Estimated by a model fitted to DFT

P6/mmm FeSn(10-10) on Fm-3m Na2S(111) by surrogate r²SCAN+rVV10 (remark: this method failed a lab check: work of separation) → W_sep 0.4 J m⁻²
film of CuAl(11-2) on Cu2O(110) by surrogate r²SCAN+rVV10 (remark: this method failed a lab check: work of separation) → W_sep 2.39 J m⁻²
film of Y3Ge5(001) on Cu(100) by surrogate r²SCAN+rVV10 → W_sep 2.3 J m⁻²
film of Nb(111) on trigonal SiO2(10-10) by surrogate r²SCAN+rVV10 (remark: this method failed a lab check: work of separation) → W_sep 3 J m⁻²